Values estimated by a neural network for possibly hypothetical materials (not simulated directly)

When the (001) surface of Ta8Mn7V8CoO48 in Pbcn (from the bulk band edges) is calculated with ML-HSE06, the ionization potential is 7.0 eV.
We ran ML-HSE06 with spin-orbit coupling on SrCaAg2Bi2 in P-3m1 and found that its predicted band gap is 0.0 eV.
We ran ML-r2SCAN on Ca2Si3GeP4 in R-3m and found that its bulk modulus is 70 GPa.
We ran ML-HSE06+D3 on orthorhombic CaCdS2 in Pna21 and found that its predicted band gap is 3.5 eV.
When the junction between β-Al1.25In0.5Ga0.25O3 and β-Ga2O3 (substrate: β-Al0.5Ga1.5O3(010)) is calculated with an ML model of a dielectric-dependent hybrid + spin-orbit coupling (remark: this method failed a lab check), the hole barrier from the first layer into the second is -0.1 eV.
When the Re(0001)/SrO-terminated cubic perovskite-type SrTiO3(001) interface is calculated with ML-r2SCAN+rVV10 with HSE06 band edges, the electron barrier is 0.6 eV.
When orthorhombic HfKRb2S2 in Pnnm is calculated with ML-HSE06, the predicted band gap is 0.0 eV.
We ran ML-r2SCAN on Cl-doped hcp-Co at 500 K and found that its free energy of segregation to grain boundaries is -1.1 eV.